Crystal  Space group  Functional  Mean phonon frequency [cm-1]
HfOs7O16  Immm  ML-r²SCAN  391
FeNa₂BO₄  I4̄  ML-r²SCAN  425
MnMg₂Te₃  Pmn2₁  ML-r²SCAN+rVV10  149
CsSe₂  P1  ML-r²SCAN+rVV10  95
IrFeLaO₆  R3̄m  ML-r²SCAN+U  340
ordered AlSb₀.₇₅As₀.₂₅  I4̄2m  ML-r²SCAN+rVV10  208
ordered CdSe₀.₇₅Te₀.₂₅  Pmn2₁  ML-r²SCAN+rVV10  117
Al₄C₂SeO  I4̄  ML-r²SCAN  416
ZrOTe  P4/nmm  ML-r²SCAN  242
MgBaAsF  P4/nmm  ML-r²SCAN+rVV10  177
ordered Hg₀.₅Zn₀.₅S  Pna2₁  ML-r²SCAN+rVV10  181
CrSn₃O₆  R3̄  ML-r²SCAN+U  337
Ca₂GeF₆  P2₁/c  ML-r²SCAN+U  241
W₂CuLi₂O₈  P1̄  ML-r²SCAN  392
Sc5Cd2GaSn  P63/mcm  ML-r²SCAN  146
GdSbI₆  C2  ML-r²SCAN+rVV10  77
ScAsO4  P63  ML-r²SCAN  410
HfTeS₄  P2/m  ML-r²SCAN+rVV10  191
CuZn₂As₂O₈  P1̄  ML-r²SCAN  383
CuC10P3H9Cl2  C2  ML-r²SCAN+rVV10  958
AlMgCuTe₃  Cm  ML-r²SCAN+rVV10  158
GdFeO3-type RhBiO₃  -  ML-r²SCAN  303
K2Zn3As4O12F4  P21/c  ML-r²SCAN  354
Cu₂Be₁₃Th₂Te₁₆Se₈  Pbcn  ML-r²SCAN+rVV10  221